# ML estimates (not calculations)

[ML-r2SCAN with hybrid band edges] amorphous Zn2Ta2O7 on SiGe (remark: a learned potential made the glass; this method failed a lab check): conduction band lineup (Zn2Ta2O7 measured from SiGe) = 1.3 eV
[ML-HSE06] C12H8MnN2Se3Sn [P-1, No. 2]: predicted band-gap energy = 2.2 eV